Estimates, from a fitted model

For each compound: ML-estimated refractive index; ML-estimated indentation hardness [gigapascals]; ML-estimated mean atomic volume [Å³]; ML-estimated band gap [electron volts]; ML-estimated static dielectric constant
ammonium copper trifluoride | 1.5 1.72 8.69 3.78 5.1
Mo3Fe2H8N2O12 | 1.9 2.86 11.17 2.10 7.3
ordered K1.5Rb1.5AlF6 | 1.4 1.85 16.49 9.77 6.2
C2Cu2Gd6O13 | 2.1 7.0 12.79 2.95 16
Ce12I17N6 | 2.2 1.79 32.8 2.65 11
O12Rb2S3Sr2 | 1.6 1.87 15.27 7.42 7.7
Br2CuH4O2 | 1.8 1.56 13.76 2.64 5.6
Br2CaH4O2 | 1.7 0.85 15.29 6.12 7.1
Ca1.03Mn0.84Mg0.1127Ni0.0023Fe0.015C2O6 | 1.7 2.97 11.05 4.48 7.9
PtAs1.9Sb0.1 | 5.2 10.7 17.96 0.49 28
Bi2F8Ni | 1.7 2.13 13.73 4.12 18
Ba0.84Sr0.16PtO3 (Pm-3m, cubic) | 2.4 7.2 14.13 1.73 15
ZnH6N2F2 | 1.5 1.58 9.03 6.07 5.3
GdLi6C3O9 | 1.6 3.09 10.47 5.46 8
Sc0.29Al0.71N | 2.3 15.2 11.14 4.85 16
CuF11Yb3 | 1.5 4.25 12.48 4.45 9